Estimated by a model fitted to DFT

Task: estimate the ML-r2SCAN+rVV10 result for Pm3̄m ScPd₃(100) on top of P6/mmm SrPd₅(0001).
Answer: work of separation W_sep 4.08 J/m^2

Q: What does ML-r2SCAN+rVV10 give for Pnma IrGe(011) on top of I4/mmm Y₂BiO₂(101)?
A: The work of separation W_sep is 1.5 J/m^2.

Q: What does ML-r2SCAN+rVV10 give for Fm3̄m NdSe(100) on top of Im3̄m Cs(100)?
A: The work of separation W_sep is 0.34 J/m^2.

Task: estimate the ML-r2SCAN+rVV10 result for the GaPO₄(011̄2)–K(110) interface (remark: this method failed a lab check: a work of adhesion's change between two substrates).
Answer: work of separation W_sep 1.57 J/m^2